Approximate values from a learned model

[ML-r2SCAN meta-GGA] Zn4Se3Te (P-43m): Tr(κL)/3 of the isotopically pure material at 300 K (BTE, r2SCAN functional) = 14 W m-1 K-1
[ML-r²SCAN+rVV10 with HSE06 band edges] Nb(110) on a Ba₄As₂O(101) substrate (remark: this method failed a lab check): Ec − EF at the interface = -0.1 eV
[ML-r²SCAN+rVV10] Rb2Sr2(N2O4)3·2H2O (P21/c): hole effective mass mh* = 13 m_0
[ML-r2SCAN meta-GGA] Y₆GeP₂S₃ (C2/m): unscreened plasma frequency = 4.2 eV
[ML-r²SCAN+rVV10] Rh(001) on a WO₃(001) (monoclinic tungsten trioxide type) substrate (remark: this method failed a lab check): W_sep = 1.0 J/m²
[ML-r²SCAN+rVV10 with HSE06 band edges] Fm-3m GeTe(100) on R-3m NaN3(01-12): VBO (GeTe relative to NaN₃) = 2.3 eV
[ML-r2SCAN meta-GGA] (ZrO₂)₀.₆₆₇(La₂O₃)₀.₂₂(Nb₂O₅)₀.₁₁₃ glass (remark: a learned potential made the glass): low-frequency dielectric constant = 24
[ML-r2SCAN meta-GGA] Cd₂CuO₂Cl₂ (Cm), at 300 K: isotopically pure κph = 2.6 W m-1 K-1
[ML-r2SCAN meta-GGA] GdSi on AlP(001): interfacial energy σ = 0.0 J/m²
[ML-r2SCAN meta-GGA] CoSi2 on 6H-SiC(000-1): interfacial energy σ = 1.7 J/m²
[ML-r²SCAN+rVV10] LiBa₆YTe₄S₆ (P3̄), (101̄0) slab: valence band maximum below the vacuum level = 3.7 eV
[ML-r²SCAN+U] La₅Hf₂N₁₂ (C2), at 300 K: isotopically pure κph = 4 W m-1 K-1
[ML-r²SCAN+rVV10] SrSc₂TiS₆ (P3̄m1), at 300 K: isotopically pure κph = 3.0 W m-1 K-1
[ML-HSE06 hybrid DFT] CsLi₂U₂V₂O₁₁ (P3̄m1): predicted band gap = 1.5 eV
[ML-HSE06 + spin-orbit coupling] InAs/In0.875Al0.125P on In0.625Al0.375As(001) (remark: this method failed a lab check): VBO (InAs relative to In₀.₈₇₅Al₀.₁₂₅P) = 0.5 eV
[ML-r²SCAN with HSE06 band edges] NbCr₂ on an AlGaN₂(101̄0) substrate (remark: this method failed a lab check): Ec − EF at the interface = 1.6 eV